Neural-network predictions for materials that may not exist.

Compound; Space group; Theory; Bulk modulus B [GPa]
V6MoW2O18; R3; ML-r2SCAN; 191
YbRhIn2; C2/m; ML-r2SCAN; 79
RbZn2VMoO8; Cc; ML-r2SCAN; 32
MnCoRh2; Imma; ML-r2SCAN; 190
Sc4IrZn2Ga; C2/m; ML-r2SCAN; 99
Sr7Cd7In28Ni; Cmcm; ML-r2SCAN; 45
Rb3Rh2Br3F24; P2_1; ML-r2SCAN; 13
Ca5Ru2O9; P1; ML-r2SCAN; 128
CrZn3; Fm-3m; ML-r2SCAN; 101
C16H12BrNO3; P-1; ML-PBEsol; 12
Ba9La2Ti12O36; P3m1; ML-r2SCAN; 139
CaCuSi7Rh2; R-3c; ML-r2SCAN; 133
HfMoZn4; F-43m; ML-r2SCAN; 151
ZrSc4CN3; Pc; ML-r2SCAN; 175
ZrZn5; Cmmm; ML-r2SCAN; 103
Ta3Pa3Ge2Si9; Amm2; ML-r2SCAN; 147